Estimated by a model fitted to DFT

Q: What does estimated HSE06 give for the first-neighbour pair formed by a single Sr atom replacing Hf and an extra Fe atom between lattice sites in monoclinic HfO2 [P21/c] (remark: shallow levels aren't counted)?
A: The thermodynamic -1/-2 level above the valence band is 4.15 eV.

Q: What does ML-predicted HSE06 give for the Be_Si-Cu_i complex in α-quartz SiO2 [P3221] (remark: shallow levels aren't counted)?
A: The ε(+1/0) − E_V is 2.24 eV.

Task: estimate the ML-estimated HSE06 result for a vacant Ga site paired with an extra, interstitial P atom in zinc-blende GaP [F-43m] (remark: shallow levels aren't counted).
Answer: -1/-2 charge-state transition energy above the VBM 1.55 eV

Q: What does estimated HSE06 give for a lithium interstitial beside bismuth in place of one germanium atom in Ge-I (remark: shallow levels aren't counted)?
A: The energy of the +2/0 transition above the valence band top is 0.58 eV.

Q: What does estimated HSE06 give for the complex formed by a lithium interstitial and a vanadium interstitial in monoclinic gallia (remark: shallow levels aren't counted)?
A: The (+4/+3) defect level above the top of the valence band is 1.63 eV.

Q: What does surrogate HSE06 give for the H_i-N_i complex in wurtzite AlN (remark: shallow levels aren't counted)?
A: The 0/-2 charge-state transition energy above the VBM is 4.27 eV.

Task: estimate the ML-HSE06 result for Si on La's site next to interstitial N in hexagonal La2O3 (remark: shallow levels aren't counted).
Answer: ε(+6/+4) − E_V 0.79 eV

Task: estimate the ML-HSE06 result for N on O's site next to P on Ti's site in anatase TiO2 (remark: shallow levels aren't counted).
Answer: location of ε(+6/0) above the valence band edge 2.15 eV

Task: estimate the estimated HSE06 result for Ge occupying one Al site next to an empty Al lattice site in theta-Al2O3 [C2/m] (remark: shallow levels aren't counted).
Answer: (-1/-2) level measured from the valence band maximum 1.92 eV

Q: What does ML-predicted HSE06 give for the Ga_Zr-Ge_Hf pair in Hf0.5Zr0.5O2 in hafnia's polar orthorhombic form, with Hf and Zr in alternate (001) planes (remark: shallow levels aren't counted)?
A: The transition level above valence band (0/-1) is 0.94 eV.

Task: estimate the ML-predicted HSE06 result for the Lu_Si-V_Zr pair in ZrSiO4 [I41/amd] (remark: shallow levels aren't counted).
Answer: ε(0/-1) referenced to the valence band edge 1.48 eV

Q: What does ML-predicted HSE06 give for one Zn atom in place of a host Mo atom directly beside P occupying one Mo site in 2H-MoS2 (remark: shallow levels aren't counted)?
A: The ε(-1/-2) − E_V is 0.73 eV.